Machine-learning estimates for possibly hypothetical materials.

ML-r²SCAN with HSE06's shift gives amorphous Si82B18 oxynitride with 52% N (remark: a learned potential made the glass; this method failed a lab check) a predicted Eg (Tauc) of 5.01 eV. ML-r2SCAN gives a neutral Ga vacancy in Rh3Cu3Ga2 [P-4m2] (Ga-rich) a formation energy of 2.92 eV. an ML model of the study of adsorption in HSE06 (starting from r²SCAN's structures) gives the AgCuMgSiTe4(110) surface [#82] an adsorption energy E_ads of CO calculated with the HSE06 hybrid functional of -0.64 eV. ML-r2SCAN predicts that TaO(PO4) (tantalum oxide phosphate) [#62] has an incompressibility of 154 GPa. ML-r2SCAN gives KFe3NiIO10 [#149] a hole effective mass mh* of 8.6 m₀. ML-r²SCAN+rVV10 gives Ir (001) bonded to Ga-terminated 211 MAX-structured Ti2GaC (0001) (remark: this method failed a lab check) a work of separation of 5.07 J/m^2. ML-PBEsol gives ZrC [C2/c] a shear elastic modulus of 165 GPa. ML-r2SCAN gives a single Fe ↔ As site swap in FeAs (iron monoarsenide) [#216] (charge: 0) a ΔE for site exchange of a nearby atom pair of 3.74 eV.